crystal & symmetry & functional & predicted bandgap energy [eV] \\
\hline
IrBiO$_3$ & R-3 & ML-hybrid DFT (HSE06) & 1.77 \\
SrCa2CdF8 & Pmmm & ML-hybrid DFT (HSE06) & 7.29 \\
Ca$_2$Na$_2$PoO$_6$ & C2/m & ML-hybrid DFT (HSE06) & 3.24 \\
AlZnLa$_3$Se$_7$ & P6$_3$ & ML-G0W0 with spin-orbit coupling & 3.12 \\
RbCdGa(PO4)2 & C222 & ML-hybrid DFT (HSE06) & 5.48 \\
InY$_4$N$_5$ & P2/m & ML-hybrid DFT (HSE06) & 1.66 \\
NbCd$_6$OF$_{15}$ & Cc & ML-hybrid DFT (HSE06) & 4.56 \\
Tl2MnF4 & I4/mmm & ML-hybrid DFT (HSE06) & 3.57 \\
InMgRbF$_6$ & P2$_1$2$_1$2$_1$ & ML-hybrid DFT (HSE06) & 7.31 \\
TlHgAsO4 & P21 & ML-hybrid DFT (HSE06) & 3.58 \\
Fe$_2$Na$_3$KGe$_2$O$_8$ & P3 & ML-hybrid DFT (HSE06) & 2.38 \\
YKSeS & R3m & ML-HSE06+D3 & 2.91 \\